Properties predicted by machine learning for materials that may not exist

crystal; symmetry; theory; imaginary part of the relative permittivity at 633 nm
RuSc₂As₃; P6₃/mmc; ML-r²SCAN; 18
GaIn₂Pd₂; P2₁/m; ML-r²SCAN; 21
IrCo₅V₂; Amm2; ML-r²SCAN; 50
Sc3Cu2Si2F4; P4mm; ML-r²SCAN; 12
Ca2CuGa3; Pmm2; ML-r²SCAN; 16
W₂Se₃; C2/m; ML-r²SCAN+rVV10; 10
AlZn₂Zr₂; I4/mmm; ML-r²SCAN; 19
Sr₄Y₆InSiPd₄Au₄; Cm; ML-r²SCAN; 13
Ca8Au2Bi; C2/m; ML-r²SCAN; 10
RhMn2; P2/m; ML-r²SCAN; 31
SrLa3Mg4; P4/mmm; ML-r²SCAN; 16
V3Cr2Rh; P4/mmm; ML-r²SCAN; 30